ML-r2SCAN gives MgZnSi2P4 (I-4) a static dielectric constant of 11.